Calculated results with some random noise added

approximate HSE06 predicts that As migration by the vacancy mechanism in ZnTe in F-43m (zinc-blende, on Te's site, paired with a vacancy of Te, charge +1) has an E$_{m}$ (3D) of 1.62 eV.

approximate HSE06 gives Co diffusing interstitially in diamond-cubic germanium (+1 charge state, unpaired electrons: 2) (remark: The search reached its limit of time before it had tried every likely hop, so a lower path is likelier than usual) an E$_{m}$ (3D) of 0.02 eV.

approximate r2SCAN predicts that N diffusing interstitially in fluorite-type nickel disilicide (remark: The final single points moved r2SCAN's barrier by +0.14 eV, so it depends on the k-points, or on which electronic state a run finds) has an E$_{m}$ (3D) of 0.06 eV.

approximate HSE06 gives Be migration by the interstitial mechanism in CdTe in F-43m (zinc-blende, charge +2) an E$_{m}$ (3D) of 0.7 eV.

approximate r2SCAN gives Ag diffusing interstitially in rutile tin(IV) oxide (+2 charge state, unpaired electrons: 1) an E$_{mig}$ along [0 0 1] of 0.07 eV.

approximate r2SCAN gives Ni diffusing interstitially in bixbyite diindium trioxide (+2 charge state, unpaired electrons: 2) an E$_{m}$ (3D) of 1.06 eV.

approximate HSE06 gives Al diffusing interstitially in ordered zinc-blende InGaAs$_{2}$ (+3 charge state) a migration barrier in the (0 0 1) plane of 1.42 eV.

approximate r2SCAN gives vacancy-assisted diffusion of substitutional B on Ga sites in zinc-blende gallium monophosphide (-3 charge state) (remark: The lowest form's or the saddle's largest moves, in the smaller cell and then in HSE06, add up to over 0.8 Å, so HSE06's value is less sure) an E$_{m}$ (3D) of 3.39 eV.

approximate HSE06 predicts that Be diffusing interstitially in corundum aluminum(III) oxide (+2 charge state) has an E$_{m}$ (3D) of 1.28 eV.